Please note that all values here are machine-learned estimates of the indicated method's results, not actual calculations or measurements. Some random noise has been added.

The surrogate r2SCAN+rVV10 number for the interfacial work of separation (both surfaces relaxed, impurity retained by the one that binds it more strongly) of a film of Co(0001) on Sr-terminated orthorhombic perovskite-type SrHfO3(101) with 5.3 atoms of N per square nanometre at the interface (remark: this method failed a lab check: a work of adhesion's change between two substrates) is 1.2 J m⁻².
The surrogate HSE06 hybrid DFT binding energy (positive if they attract) (between neutral defects) for the H-Sr pair (H(Ge)–Sr(Ge)) in diamond-cubic Ge (Fd-3m) is about 2.7 eV.
Evaluating the best-site segregation energy for substitutional N on the Si site at the interface of Si(001) with an overlayer of amorphous ErLaO3 (remark: an idealized interface; a learned potential made the glass) with surrogate r2SCAN meta-GGA gives -1.81 eV.
The surrogate r2SCAN meta-GGA prediction for the segregation energy (final minus initial energy as the dopant leaves the semiconductor interior for the best interface site) of the Ru interstitial placed at the Pt2Si-on-SiGe(001) interface (remark: an idealized interface) is -0.1 eV.
Surrogate HSE06 hybrid DFT complex binding energy (neutral defects, energy released on pairing) for a Cr_i-Zr_C pair in cubic diamond (carbon): 2.98 eV.
Method: surrogate HSE06 hybrid DFT; property: E_b (positive = bound) for neutral defects; structure: interstitial Nb next to interstitial O in Cu2O (Pn-3m); value: about 2.36 eV.
The segregation energy (minimum dopant energy over interface sites minus its energy within the semiconductor) that surrogate r2SCAN meta-GGA assigns to the B_Si substitutional defect at the interface of Si(111) with an overlayer of Nb6C5 (remark: an idealized interface) is -0.46 eV.
For the segregation energy (final minus initial energy as the dopant leaves the semiconductor interior for the best interface site) for S substituting for Si at the boundary between SiGe(001) and a film of Ti5Si3 (Mn5Si3 type) (remark: an idealized interface), the surrogate r2SCAN meta-GGA value is -3.5 eV.
